Learned estimates of DFT results for possibly hypothetical materials (not simulated directly).

We ran ML-r2SCAN+rVV10 on Fm-3m Pt(111) on P6/mmm YSi2(10-10) (remark: this method failed a lab check) and found that its interface separation energy is 4.51 J/m2.

We ran ML-r2SCAN+rVV10 on hexagonal NdGa2(10-11) grown on trigonal Cs2PtC2(10-10) (remark: this method failed a lab check) and found that its interface separation energy is 0.35 J/m2.

When orthorhombic ZnSb(010) grown on orthorhombic TiSi(110) is calculated with ML-r2SCAN+rVV10 (remark: this method failed a lab check), the interface separation energy is 1.49 J/m2.

We ran ML-r2SCAN+rVV10 on tetragonal Ba2ZnN2(110) grown on orthorhombic MgGeN2(100) (remark: this method failed a lab check) and found that its interface separation energy is 1.57 J/m2.

We ran ML-r2SCAN+rVV10 on Cmcm Zr3AlN(001) on P21/c MoO2(10-1) (remark: this method failed a lab check) and found that its interface separation energy is 3.26 J/m2.

We ran ML-r2SCAN+rVV10 on F-43m ScAuSn(110) on Fd-3m Ge(110), fit 3 (remark: this method failed a lab check) and found that its interface separation energy is 2.10 J/m2.

When pyrochlore Bi2Ir2O7(110) grown on monoclinic As2Te3(001) is calculated with ML-r2SCAN+rVV10 (remark: this method failed a lab check), the interface separation energy is 1.02 J/m2.

When cubic FeSi(100) grown on orthorhombic GeAsSe(001) is calculated with ML-r2SCAN+rVV10 (remark: this method failed a lab check), the interface separation energy is 1.30 J/m2.

When tetragonal Hf2Si(101) grown on L10 MnPt(001) is calculated with ML-r2SCAN+rVV10 (remark: this method failed a lab check), the interface separation energy is 4.09 J/m2.

When hexagonal BN(0001) grown on orthorhombic LaOS(110) is calculated with ML-r2SCAN+rVV10 (remark: this method failed a lab check), the interface separation energy is 0.35 J/m2.

We ran ML-r2SCAN+rVV10 on fcc Ni(110) grown on pyroxene-type BiGaO3(001) (remark: this method failed a lab check) and found that its interface separation energy is 1.70 J/m2.

When α-V2C(010) grown on cubic ZnSe2(100) is calculated with ML-r2SCAN+rVV10 (remark: this method failed a lab check), the interface separation energy is 3.43 J/m2.

When P2/c InNbO4(010) on Fm-3m KF(100) is calculated with ML-r2SCAN+rVV10 (remark: this method failed a lab check), the interface separation energy is 0.61 J/m2.

We ran ML-r2SCAN+rVV10 on 413 MAX phase AlTi4N3(0001) grown on orthorhombic RuAs2(001) (remark: this method failed a lab check) and found that its interface separation energy is 4.54 J/m2.

When cubic GaSb(110) grown on half-Heusler TmNiSb(100) is calculated with ML-r2SCAN+rVV10 (remark: this method failed a lab check), the interface separation energy is 1.56 J/m2.

When Pm-3m ScAl3(110) on Pnma SrSnO3(010) is calculated with ML-r2SCAN+rVV10 (remark: this method failed a lab check), the interface separation energy is 2.94 J/m2.